According to ML-r²SCAN, CaAg$_2$GeS$_4$ (space group P$\bar{4}$2m) has an intensity of the strongest IR band of 698 km/mol.